Estimates for ideal, clean interfaces

Within ML-estimated r2SCAN+rVV10, face-centered cubic Ag (110) grown on cubic MgAl$_2$O$_4$ (100) (remark: this method failed a lab check: work of separation) is found to have an interfacial work of separation of 1.13 J/m2.
Within ML-estimated r2SCAN+rVV10, antifluorite Rh$_2$P (110) grown on tetragonal MgF$_2$ (110) (remark: this method failed a lab check: work of separation) is found to have an interfacial work of separation of 0.42 J/m2.
Within ML-estimated r2SCAN+rVV10, α-Al (110) grown on NaCl-type LaBi (100) is found to have an interfacial work of separation of 1.04 J/m2.
Within ML-estimated r2SCAN+rVV10, cubic TiN (100) grown on SnSe (111) [Cmcm] (remark: this method failed a lab check: work of separation) is found to have an interfacial work of separation of 0.91 J/m2.
Within ML-estimated r2SCAN+rVV10, orthorhombic YGe$_3$ (010) grown on marcasite-type CuSe$_2$ (101) is found to have an interfacial work of separation of 2.58 J/m2.
cubic HfW$_2$ (100) grown on tetragonal Cu$_2$CdSnS$_4$ (001) was studied in ML-estimated r2SCAN+rVV10 (remark: this method failed a lab check: work of separation), where its interfacial work of separation equals 3.79 J/m2.
Within ML-estimated r2SCAN+rVV10, orthorhombic PtGe$_2$ (110) grown on TiSi$_2$ (010) [Fddd] is found to have an interfacial work of separation of 2.13 J/m2.
Within ML-estimated r2SCAN+rVV10, Pnma NiSi(011) on P4/mmm CoPt(001) is found to have an interfacial work of separation of 3.69 J/m2.
Within ML-estimated r2SCAN+rVV10, a film of PtTe (0001) on Rb2PtCl6 (110) (remark: this method failed a lab check: work of separation) is found to have an interfacial work of separation of 0.22 J/m2.
Within ML-estimated r2SCAN+rVV10, cubic HfN (100) grown on monoclinic TaAs$_2$ (20$\bar{1}$) is found to have an interfacial work of separation of 2.33 J/m2.
Within ML-estimated r2SCAN+rVV10, Fm-3m Au(111) on P63/mmc Ti2AlC(0001) is found to have an interfacial work of separation of 4.27 J/m2.
Within ML-estimated r2SCAN+rVV10, Hf (0001)/LaB$_6$ (111) (remark: this method has passed no lab check, and failed one on pairs that react) is found to have an interfacial work of separation of 3.06 J/m2.